# Output of a DFT surrogate for known or invented materials (not simulated directly)

ML-HSE06 on a learned potential's paths run on In3AlO6 [Ia-3], O migration by the vacancy mechanism, charge: -2, path: the easiest finished: migration barrier = 0.9 eV
ML-r2SCAN on a learned potential's paths run on GaY3N4 [Cm, No. 8], N vacancy hopping, ion charge: -3, path: the easiest finished: migration barrier = 1.6 eV
ML-r2SCAN on a learned potential's paths run on Dy11S16 [P2_12_12, No. 18], S vacancy hopping, path: the easiest finished: migration barrier = 1.2 eV
ML-r2SCAN on a learned potential's paths run on TaN [P-6m2, No. 187], N vacancy hopping, path: the easiest finished: migration barrier = 4.3 eV
ML-r2SCAN+rVV10 on a learned potential's paths run on KErS2 [P63/mmc], S migration by the interstitial mechanism, path: the easiest finished: migration barrier = 0.4 eV
ML-HSE06 on a learned potential's paths run on CaSiTeO6 [P6322], O migration by the vacancy mechanism, charge: -2, path: the easiest finished: migration barrier = 1.2 eV
ML-r2SCAN on a learned potential's paths run on Y3Sb2Te [I4/mmm, No. 139], Sb diffusing interstitially, path: the easiest finished: migration barrier = 0.6 eV
ML-HSE06 on a learned potential's paths run on Ag2Fe4S7 [Fm-3m], Fe migration by the interstitial mechanism, charge: 1, path: the easiest finished: migration barrier = 0.9 eV
ML-r2SCAN+rVV10 on a learned potential's paths run on GaN [F-43m, No. 216], Ga diffusing interstitially, ion charge: 3, path: the easiest finished: migration barrier = 1.3 eV
ML-r2SCAN on a learned potential's paths run on BiTi8O7 [Cmmm], O migration by the interstitial mechanism, path: the easiest finished: migration barrier = 1.3 eV
ML-r2SCAN+U on a learned potential's paths run on Sc3Ti9O20 [P1, No. 1], Sc vacancy hopping, ion charge: 2, path: the easiest finished: migration barrier = 2.1 eV
ML-HSE06 on a learned potential's paths run on GeSiTe3 [R3, No. 146], Si vacancy hopping, ion charge: 1, path: the easiest finished: migration barrier = 1.0 eV
ML-r2SCAN+U on a learned potential's paths run on Li14Mn2O9 [P-3, No. 147], Li diffusing interstitially, ion charge: 1, path: the easiest finished: migration barrier = 0.8 eV
ML-r2SCAN on a learned potential's paths run on Pm2O3 [P-42_1c, No. 114], O vacancy hopping, ion charge: -2, path: the easiest finished: migration barrier = 0.5 eV
ML-r2SCAN+rVV10 on a learned potential's paths run on NaNiPS4 [I4/mcm, No. 140], S vacancy hopping, ion charge: -2, path: the easiest finished: migration barrier = 0.7 eV
ML-r2SCAN on a learned potential's paths run on Ca3Ni6AlB2 [R-3m, No. 166], Ni vacancy hopping, path: the easiest finished: migration barrier = 1.6 eV
ML-r2SCAN on a learned potential's paths run on Ti3TaN4 [Pm-3m, No. 221], N vacancy hopping, path: the easiest finished: migration barrier = 2.8 eV
ML-r2SCAN on a learned potential's paths run on CdZn4Se5 [I-4m2, No. 119], Zn diffusing interstitially, ion charge: 2, path: the easiest finished: migration barrier = 0.7 eV
ML-HSE06 on a learned potential's paths run on Ca2VSbO6 [P21/m], Ca migration by the vacancy mechanism, charge: 2, path: the easiest finished: migration barrier = 2.5 eV
ML-r2SCAN on a learned potential's paths run on RaSr3Ti4O12 [P4/mmm, No. 123], O vacancy hopping, ion charge: -2, path: the easiest finished: migration barrier = 0.6 eV
ML-HSE06 on a learned potential's paths run on HfZr3S8 [I-42m, No. 121], S vacancy hopping, ion charge: -2, path: the easiest finished: migration barrier = 1.1 eV
ML-HSE06 on a learned potential's paths run on CsPrS2 [P63/mmc], S migration by the interstitial mechanism, path: the easiest finished: migration barrier = 0.5 eV
ML-r2SCAN on a learned potential's paths run on Mn3PdN [Pm-3m, No. 221], Pd diffusing interstitially, path: the easiest finished: migration barrier = 0.5 eV
ML-r2SCAN on a learned potential's paths run on GaGeO3 [P-31m, No. 162], Ga diffusing interstitially, ion charge: 2, path: the easiest finished: migration barrier = 1.0 eV
ML-r2SCAN+U on a learned potential's paths run on Y2ZnRuO6 [P2_1/c, No. 14], Y vacancy hopping, ion charge: 3, path: the easiest finished: migration barrier = 2.5 eV
ML-HSE06 on a learned potential's paths run on KInS2 [I-42d], K migration by the interstitial mechanism, charge: 1, path: the easiest finished: migration barrier = 0.2 eV
ML-r2SCAN on a learned potential's paths run on Ca6PdO8 [Fm-3m, No. 225], Ca diffusing interstitially, ion charge: 2, path: the easiest finished: migration barrier = 2.5 eV
ML-r2SCAN+rVV10 on a learned potential's paths run on GaP [F-43m, No. 216], Ga vacancy hopping, ion charge: 3, path: the easiest finished: migration barrier = 2.0 eV
ML-r2SCAN+rVV10 on a learned potential's paths run on Bi3O2W3 [I4/mmm, No. 139], O vacancy hopping, ion charge: -2, path: the easiest finished: migration barrier = 1.6 eV
ML-r2SCAN on a learned potential's paths run on Ag2CdSiS4 [Pc], Ag migration by the vacancy mechanism, charge: 1, path: the easiest finished: migration barrier = 0.5 eV
ML-HSE06 on a learned potential's paths run on Cs7(CN)I6 [R3, No. 146], Cs vacancy hopping, ion charge: 2, path: the easiest finished: migration barrier = 0.3 eV
ML-HSE06 on a learned potential's paths run on TlBa2PuO6 [C2/m, No. 12], Tl vacancy hopping, ion charge: 2, path: the easiest finished: migration barrier = 1.2 eV